Estimates for ideal, clean interfaces

At the estimated r2SCAN+rVV10 level, MAX-phase Zr2InN(0001) on cubic NaF(100) (remark: this method failed a lab check: work of separation) shows a work of separation of 0.29 J m-2.

According to estimated r2SCAN+rVV10, rhombohedral Y2C(0001) on ε-GaSe(0001) (remark: this method failed a lab check: work of separation) has a work of separation of 2.03 J m-2.

According to estimated r2SCAN+rVV10, tetragonal TaMoN(001) on hexagonal NbAu2(10-10) has a work of separation of 2.79 J m-2.

At the estimated r2SCAN+rVV10 level, antiperovskite Ti3AlN(110) on hexagonal MnSb(10-10) shows a work of separation of 3.14 J m-2.

At the estimated r2SCAN+rVV10 level, Pnma TiB(001) on P63/mmc LiO(10-10) (remark: this method failed a lab check: work of separation) shows a work of separation of 3.54 J m-2.

At the estimated r2SCAN+rVV10 level, orthorhombic Co2Si(001) on hexagonal K3Bi(10-11) (remark: this method failed a lab check: work of separation) shows a work of separation of 1.3 J m-2.

At the estimated r2SCAN+rVV10 level, MAX-phase V2GaC(0001) on rhombohedral RbTmO2(0001) (remark: this method failed a lab check: work of separation) shows a work of separation of 0.44 J m-2.

At the estimated r2SCAN+rVV10 level, Pnma Nb2C(100) on I-42d MgGeAs2(001) (remark: this method failed a lab check: work of separation) shows a work of separation of 2.5 J m-2.